formula; space group; functional; C13 [GPa]
K₉Ca₃Ce₆NiS₂₀; C2/m; ML-r2SCAN+rVV10; 24
CaNi12Y6; Cmmm; ML-r2SCAN; 79
BaRu₂Al₉; P1; ML-r2SCAN; 49
RbNa2CeBr6; R3; ML-r2SCAN+U+rVV10 and HSE06; 12